ML estimates:

ML-r²SCAN+rVV10 predicts that the (010) facet of Ba<sub>3</sub>PdP (P2<sub>1</sub>/c, no. 14) has a γ<sub>surf</sub> of 0.5 J m-2.